Rough figures, taken from calculations and perturbed at random

Within approximate HSE06, a complex of La at a site normally held by Hf and the Ba-on-Hf substitution at nearest-neighbour separation in monoclinic HfO2 (P21/c) (remark: the host may rearrange around Ba_Hf–La_Hf(0); the host may rearrange around Ba_Hf–La_Hf(-1)) is found to have a transition level above valence band (0/-1) of 0.79 eV.